Estimates, from a fitted model

For each compound: ML-estimated thermal conductivity κ [W/(cm K)]; ML-estimated average atomic volume [Å³]
BBa3Sb3 0.0110 36.8
caesium selenide 0.0078 44.1
BiLiOSe 0.0107 18.09
O17Sb6Tl4 0.0295 15.96
arsenic oxychloride 0.0203 21.5
AgCr6ErS9Se2 0.0208 18.81
CaTiNb2O8 0.0181 11.86
CaMgO6Ti2 0.0290 10.60
Eu2PdS6 0.0341 21.1
As6Be9Li2P2Zn2 0.057 14.83
FeMoSb 0.066 16.44
Ir0.87Fe0.13O2 0.470 10.71
Cu0.75Ag0.2Sb0.4In0.6Te2 0.0091 29.7
As2LuNi 0.105 17.37
YbMg2P0.3As1.7 (space group P-3m1) 0.0285 22.6
BeAl1.93Cr0.07O4 0.213 8.30
CuRh2Se0.8S3.2 0.0311 17.09
Ba3Se7Zr2 (space group P42/mnm) 0.0067 29.5
CaH2S2Se2Sr2 0.0123 23.3
AsH4C3N2F6 0.0153 11.37
Ca2.958Mn0.003Fe0.099Al1.88V0.06Si3O12 0.064 10.44
Y0.99Nd0.01PO4 0.093 11.96
GeS3Tl2 0.0056 26.8
Na3P7Sn 0.0175 22.7